According to ML-r²SCAN, Cd2SnSiP4 in I-4 (at 300 K) has a median group speed of heat-conducting phonon modes of 2.55 km/s.

According to ML-r²SCAN, Cs3Ac5S10NO14 in C2 (at 300 K) has a median group speed of heat-conducting phonon modes of 1.59 km/s.

According to ML-r²SCAN, Na3LiIrRuO6 in C2/m (at 300 K) has a median group speed of heat-conducting phonon modes of 3.04 km/s.

According to ML-r2SCAN+rVV10, orthorhombic AlCrSe3 in Pnma (absolute temperature 300 K) has a median group speed of heat-conducting phonon modes of 2.18 km/s.

According to ML-r2SCAN+U, NiCo2F6 in C2/m (at 300 K) has a median group speed of heat-conducting phonon modes of 2.80 km/s.

According to ML-r2SCAN+rVV10, trigonal Rb2KRhCl6 in P-3m1 (absolute temperature 300 K) has a median group speed of heat-conducting phonon modes of 1.60 km/s.

According to ML-r2SCAN+rVV10, orthorhombic BaIn2Se2S2 in Cccm (absolute temperature 300 K) has a median group speed of heat-conducting phonon modes of 1.73 km/s.

According to ML-r²SCAN, monoclinic BaCaTi2Ge2O10 in P21 (absolute temperature 300 K) has a median group speed of heat-conducting phonon modes of 2.81 km/s.

According to ML-r2SCAN+U, orthorhombic Ga2FeSbO7 in Imma (absolute temperature 300 K) has a median group speed of heat-conducting phonon modes of 3.72 km/s.

At the ML-r²SCAN level, orthorhombic BaCrH5 in Pbcm (absolute temperature 300 K) shows a median group speed of heat-conducting phonon modes of 2.45 km/s.

According to ML-r2SCAN+U, hexagonal RbU(SO4)2 in P63/mmc (absolute temperature 300 K) has a median group speed of heat-conducting phonon modes of 1.82 km/s.

At the ML-r²SCAN level, scheelite-type yttrium phosphate (absolute temperature 300 K) shows a median group speed of heat-conducting phonon modes of 3.75 km/s.